compound & space group & system & theory & remark & result \\
\hline
strontium hafnate/lanthanum yttrium oxide heterojunction on a (001) LaAl$_{0.5}$Y$_{0.5}$O$_3$ substrate & - & - & an ML model of a dielectric-dependent hybrid with spin–orbit coupling & this method failed a lab check & conduction band offset of the second layer with respect to the first layer 1.03 eV \\
tetragonal Ba$_2$TiO$_4$ & I4/mmm & - & ML-HSE06 & - & ε$_∞$ 4.47 \\
amorphous Sn79Cu21 oxide & - & - & ML-r2SCAN+rVV10 & a learned potential made the glass & Young's modulus 121 GPa \\
monoclinic Na$_2$ZnGeO$_4$ & Pc & - & ML-HSE06 & - & ε$_∞$ 2.71 \\
monoclinic GdHoBr$_6$ & C2 & - & ML-HSE06 & 4f levels left out & predicted electronic band gap 4.91 eV \\
hexagonal HfTa$_{10}$TiB$_{24}$ & P6/mmm & - & ML-vdW-DF-cx & - & ΔH$_f$ -0.82 eV atom⁻¹ \\
Ag2Au3Ti & Cmmm & - & ML-r2SCAN & - & plasma frequency 3.96 eV \\
germanium(001) with an ErAu$_2$ overlayer & - & - & ML-r2SCAN & - & interfacial energy γ 0.60 J/m2 \\
orthorhombic ScTi$_2$VN$_2$ & Amm2 & (102) facet & ML-RPBE & - & DFT-RPBE adsorption energy E$_{ads}$ of H -1.16 eV \\
orthorhombic Sr$_6$Y$_2$Ga & Immm & - & ML-r2SCAN & - & ΔH$_f$ -0.02 eV atom⁻¹ \\
triclinic Na$_8$Li$_{10}$MgTaCo$_6$O$_{21}$ & P$\bar{1}$ & - & ML-r2SCAN & - & static k value 14.5 \\
Sr(111) on YF3(001) (β-YF3 structure) & - & - & ML-r2SCAN+rVV10 & this method failed a lab check & interfacial work of separation 0.85 J/m2 \\
triclinic Rb$_{11}$Zr$_7$Tl$_7$HCl$_{45}$ & P$\bar{1}$ & - & ML-r2SCAN+rVV10 & - & hole mass 8.7 mₑ \\
tetragonal Li$_2$Ca$_4$Ag$_{14}$Sb$_7$N & P4mm & - & ML-PBEsol & - & ΔH$_f$ -0.35 eV atom⁻¹ \\
amorphous Ta62N25Ca13 oxide & - & - & ML-r2SCAN with HSE06's shift & a learned potential made the glass; this method failed a lab check & predicted E$_g$ (Tauc) 4.30 eV \\
Ti25Mo5C29 & P4 & - & ML-r2SCAN & - & bulk elastic modulus 274 GPa \\
largely disordered HfLu on amorphous HfO2 with 7 O/nm² between them & - & - & ML-r2SCAN & a learned potential made the glass & unrelaxed work of separation 3.83 J/m2 \\
tetragonal CsNa$_2$NbS$_4$ & I$\bar{4}$2m & - & ML-r2SCAN+rVV10 & - & effective mass of electrons 1.30 mₑ \\
K3Zr2TiBi3 & I4/mmm & - & ML-r2SCAN & - & bulk resistivity at room temperature 87 μΩ·cm \\
Zn5CuO6 & C2/m & - & ML-HSE06 & - & predicted electronic band gap 2.86 eV \\
monoclinic Zr$_2$SiO$_6$ & C2 & - & ML-r2SCAN & - & ΔH$_f$ -3.41 eV atom⁻¹ \\
rhombohedral AlV$_8$N$_9$ & R$\bar{3}$m & (02$\bar{2}$1) facet & ML-r2SCAN & - & surface energy σ 2.51 J/m2 \\
monoclinic H$_8$RuC$_{17}$N$_9$ & P2$_1$/c & - & ML-r2SCAN+rVV10 & - & ΔH$_f$ 0.20 eV atom⁻¹ \\
hexagonal InAlO$_3$ & P6$_3$/mmc & silicon replacing aluminum & ML-DD-RSH-CAM & further charges may be stable & (0/+) CTL above the VBM 5.49 eV \\